These calculated values have been blurred a little, so none is exact

Interstitial H beside Ga at an Al site in wurtzite AlN was studied in approximate HSE06, where its E(+1/-1) − E_VBM equals 3.39 eV.

Within approximate HSE06, a single Ti atom replacing Ga in the first coordination shell of the Zn-on-Ga substitution in β-Ga2O3 (space group C2/m) is found to have a +1/0 charge-state transition energy above the VBM of 0.29 eV.

Within approximate HSE06, the N_O-Sn_In complex in InGaZnO4 (space group P2/m) (an ordered alloy) (remark: N_O–Sn_In(+5) may not be converged) is found to have a transition level above valence band (+5/+1) of 1.41 eV.

Within approximate HSE06, N on O's site next to a vacancy of O in α-Al2O3 is found to have a transition level above valence band (+4/+3) of 0.17 eV.

Within approximate HSE06, a vacancy on the Ga sublattice adjacent to substitutional Ge on the Ga site in wurtzite GaN (space group P63mc) is found to have a transition level for +1/0 relative to the VBM of 0.8 eV.

Within approximate HSE06, Ca on the Y site paired with N substituting for O in bixbyite Y2O3 is found to have a (+1/-1) level measured from the valence band maximum of 2.1 eV.

Within approximate HSE06, Cl on O's site next to interstitial O in monoclinic ZrO2 (remark: Cl_O–O_i(+5) has rearranged away from the named sites; the host may rearrange around Cl_O–O_i(+5); Cl_O–O_i(+5) may not be converged; Cl_O–O_i(+3) has rearranged away from the named sites) is found to have an energy of the +5/+3 transition above the valence band top of 0.29 eV.

Strontium in place of one hafnium atom next to yttrium replacing a hafnium atom in Hf0.5Zr0.5O2 in hafnia's polar orthorhombic form, with Hf and Zr in alternate (001) planes was studied in approximate HSE06 (remark: the host may rearrange around Sr_Hf–Y_Hf(+1)), where its ε(+1/0) above the valence band maximum equals 0.3 eV.

Within approximate HSE06, a complex of N replacing an O atom and a vacancy on the O site in bixbyite In2O3 (remark: the host may rearrange around N_O–v_O(+6); N_O–v_O(+6) may not be converged; the host may rearrange around N_O–v_O(+4)) is found to have a thermodynamic charge transition level (+6/+4) from the valence band of 0.19 eV.